Estimated by a model fitted to DFT

Calculations on a Ni_Hf substitution next to Y substituting for Hf in m-HfO2 with ML-estimated HSE06 yield a binding energy with pair and constituents neutral of 0.87 eV.
With estimated HSE06, we obtain for S at a site normally held by O paired with a single As atom replacing O at nearest-neighbour distance in alpha-quartz SiO2 (P3221) an association energy for As_O(+1) + S_O(0) → As_O–S_O(+1) of 1.45 eV.
Calculations on the 1NN complex of Br on the N sublattice with substitutional Mo on the B site in cubic BN with estimated HSE06 yield a complex binding energy for total charge +1 of 2.75 eV.
With estimated HSE06, we obtain for a nearest-neighbor pair of a N interstitial and substitutional Re on the Si sublattice in sinoite (Si2N2O) a binding energy (positive if they attract) (Re_Si(-1) + N_i(-3) → Re_Si–N_i(-4)) of -0.09 eV.
Calculations on Al on In's site next to interstitial Cl in In0.5Ga0.5As, with In and Ga in alternate (001) planes (the real alloy is mostly random) with ML-estimated HSE06 yield a binding energy of the +1 complex of 0.32 eV.
Calculations on the nearest-neighbour pair of Ge substituting for Ga and one C atom in an interstitial position in zinc-blende GaAs with ML-HSE06 yield a binding energy with the Fermi level at mid-gap of 0.24 eV.
Calculations on one O atom in an interstitial position as a nearest neighbour of Li at an interstitial site in monoclinic Ga2O3 with estimated HSE06 yield a binding energy associated with Li_i(+1) + O_i(0) → Li_i–O_i(+1) of 0.31 eV.
Calculations on substitutional Mg on the C sublattice next to N on the C site in 4H-SiC (P63mc) with estimated HSE06 yield a stabilization energy of the pair in Mg_C(0) + N_C(+1) → Mg_C–N_C(+1) of 0.71 eV.